Task: estimate the ML-r²SCAN+U and HSE06 result for Mg₂Bi₄Mo₃Br₂O₁₃ (space group P6₃mc, No. 186).
Answer: maximum energy harvesting figure of merit 0.25 GPa

Q: What does ML-r2SCAN give for Rb₃SiO(CO₃)(O₂)₂ (space group Cm, No. 8)?
A: The maximum energy harvesting figure of merit is 1.13 GPa.